Surrogate-model predictions

crystal & symmetry & system & functional & remark & result \\
\hline
CuAu-I ordered InGaAs2 & P-4m2 & nearest-neighbour configuration of the Na-on-Ga substitution and the Lu_Ga substitutional defect, an ordered alloy & estimated HSE06 & shallow levels aren't counted & 0/-1 level below the conduction band minimum 0.47 eV \\
monoclinic HfO2 & - & nearest-neighbour configuration of a single Mn interstitial and the H interstitial & ML-predicted HSE06 & shallow levels aren't counted & energy of the 0/-1 transition below the conduction band bottom 1.37 eV \\
4H-SiC & - & Al at a site normally held by Si and Cl substituting for C on neighbouring sites & ML-predicted HSE06 & shallow levels aren't counted & E_C − ε(+2/+1) 0.9 eV \\
Hf0.5Zr0.5O2 in hafnia's polar orthorhombic form, with Hf and Zr in alternate (001) planes & - & complex of B replacing a Zr atom and a La atom occupying a Hf site & ML-estimated HSE06 & shallow levels aren't counted & transition level below conduction band (0/-2) 4.09 eV \\
SiGe, ordered as zinc blende (the real alloy is random) & - & Sn_Ge-C_i pair & ML-HSE06 & shallow levels aren't counted & transition level below conduction band (0/-1) 0.18 eV \\
cuprite Cu2O & - & nearest-neighbour pair of the Zn-on-Cu substitution and Cd on the Cu sublattice & surrogate HSE06 & shallow levels aren't counted & ε(+1/0) measured down from the conduction band edge 0.7 eV \\
wurtzite GaN & P63mc & complex of an O_N substitution and interstitial lithium & estimated HSE06 & shallow levels aren't counted & +2/0 thermodynamic level below the CBM 0.11 eV \\
fluorite CeO2 & - & oxygen vacancy next to an extra, interstitial beryllium atom & surrogate HSE06 & shallow levels aren't counted & ε(+4/+2) measured down from the conduction band edge 1.39 eV \\
monoclinic ZrO2 & - & nearest-neighbour configuration of substitutional Ba on the Zr site and the Li interstitial & estimated HSE06 & shallow levels aren't counted & E_C − ε(+1/-1) 3.75 eV \\
zinc-blende GaSb & F-43m & S at a Sb site next to a Fe_i interstitial & estimated HSE06 & shallow levels aren't counted & depth of the +1/-1 level below the CBM 0.1 eV \\
bixbyite Y2O3 & - & C at an Y site next to La replacing an Y atom & ML-predicted HSE06 & shallow levels aren't counted & charge transition level (-3/-4) below the conduction band minimum 0.4 eV \\
rutile TiO2 & - & Ni_Ti substitutional defect immediately neighbouring one H atom in an interstitial position & ML-HSE06 & shallow levels aren't counted & +1/-1 level below the conduction band minimum 2.48 eV \\
cubic BN & - & La at a B site next to O replacing a N atom & surrogate HSE06 & shallow levels aren't counted & CBM-referenced depth of ε(0/-1) 0.94 eV \\
silicon & - & extra Co atom between lattice sites with As on the Si sublattice as its nearest neighbour & ML-HSE06 & shallow levels aren't counted & CBM-referenced depth of ε(+2/+1) 0.48 eV \\
hexagonal La2O3 & - & Cl_O substitution paired with substitutional nitrogen on the oxygen sublattice & surrogate HSE06 & shallow levels aren't counted & ε(-1/-2) measured down from the conduction band edge 0.16 eV \\
alpha-Al2O3 & R-3c & Ca on Al's site next to interstitial Li & ML-predicted HSE06 & shallow levels aren't counted & ε(+2/+1) measured down from the conduction band edge 7.75 eV \\